formula  space group  theory  plasma energy [eV]
Hf2 Sb15 Sc8 Sn7  #12  ML-r2SCAN  3.02
Cr3 Cu7 Ni10 Pd1  #15  ML-r2SCAN  2.48